Rough figures, taken from calculations and perturbed at random

{"formula": "hafnium oxide (HfO2)", "sg": "P2_1/c, no. 14", "case": "arsenic diffusing interstitially, monoclinic, q = -1", "xc": "approximate DFT-r2SCAN", "Em in the (1 0 0) plane [eV]": 2}
{"formula": "beta-Ga2O3", "sg": "C2/m", "case": "Al on Ga's site next to C on O's site", "xc": "approximate DFT-HSE06", "remark": "Al_Ga–C_O(+4) has rearranged away from the named sites", "binding energy for (Al_Ga–C_O)⁴⁺ from Al_Ga⁰ + C_O⁴⁺ (> 0 is attractive) [eV]": -0.69}